# Predictions of a model fitted to DFT for known or invented materials (not first-principles results)

1. Sc₄Cu₃As₃O₆ (space group I4, #79): ML-r2SCAN meta-GGA cell volume per atom 14.1 Å³/atom
2. GdYCo₃B₃O₁₂ (space group C2/c, #15): ML-r2SCAN meta-GGA cell volume per atom 9.41 Å³/atom